* HgCd$_3$Te$_4$ (#215), rhodium-for-cadmium substitution (RhCd): ML-HSE (remark: further charges may be stable) (0/−) charge transition level above the VBM 0.96 eV
* C$_{15}$H$_9$ClO$_2$ (#2), chlorine-site vacancy (VCl): ML-r2SCAN+rVV10 with HSE06 band edges (remark: further charges may be stable) (0/−) charge transition level above the VBM 3.09 eV
* NdCuS2 (P21/c), Cu on Nd's site: ML-HSE (remark: further charges may be stable; 4f levels left out) (0/−) charge transition level above the VBM 0.17 eV
* Sr$_2$Si (#62), lithium-for-strontium substitution (LiSr): ML-r2SCAN with HSE06 band edges (remark: further charges may be stable) (0/−) charge transition level above the VBM 0.01 eV